Machine-learned estimates follow: all values approximate what the named method would give, and none is a calculation or measurement. Some random noise has been added.

Result for substitutional Sb on the Si site adjacent to Mo on a host lattice site in Si, ML-estimated HSE06 level, binding energy (separated minus paired, all defects neutral): 1.35 eV.
For a pair of adjacent defects in Ge comprising Zr occupying one Ge site and one Te atom in place of a host Ge atom, we find the ML-estimated HSE06 neutral-pair binding energy to be 1.4 eV.
Applied to the F_i defect at the Ge(110) face beneath a layer of Sr5Ge3 (remark: an idealized interface), ML-estimated r2SCAN gives the interfacial dopant segregation energy as -3.3 eV.
Next is the nearest-neighbour configuration of Sc at a site normally held by Si and substitutional Li on the Ge site in SiGe, ordered as zinc blende (the real alloy is random), where ML-estimated HSE06 puts the binding energy (drop in energy from two distant neutral defects to one neutral pair) at 2.97 eV.
In the ML-estimated r2SCAN description of In(101) on HfSiO4(101) (zircon structure) with 4.0 F atoms per square nanometre trapped beneath the film (remark: not checked against measurements), the relaxed work of separation is 1.41 J/m2.
In ML-estimated r2SCAN, the dopant segregation energy (positive if the dopant prefers the semiconductor interior to every interface site) associated with an interstitial Mo atom at the interface of Si(110) with an overlayer of Cr3Si (remark: an idealized interface) is -2.4 eV.
Note that the ML-estimated r2SCAN interfacial segregation energy (energy at the preferred interface site, taking the semiconductor interior as zero) for O at an interstitial site at the Ti3Cu4 (relaxed from COD 1525233)/Si(110) interface (remark: an idealized interface) is -1.47 eV.
The ML-estimated HSE06 association energy (energy released on pairing, with all species neutral) for substitutional Li on the Cu site and the Cu monovacancy in adjacent positions in the Cu2O lattice is 0.9 eV.
At the ML-estimated HSE06 level, the association energy (energy released on pairing, with all species neutral) for a defect pair in bixbyite Y2O3 with the Y monovacancy next to one Mg atom in place of a host Y atom is about -1.10 eV.
Next is an extra vanadium atom between lattice sites bound to a vacancy with one Ga on neighbouring lattice sites in Ge (Fd-3m) (remark: all defects neutral), where ML-estimated HSE06 puts the stepwise interstitial binding energy at 3.4 eV.
For the 1NN complex of the Au_i defect with a single Cd atom replacing In in InP, the association energy (energy released on pairing, with all species neutral) at the ML-estimated HSE06 level of theory is 0.81 eV.
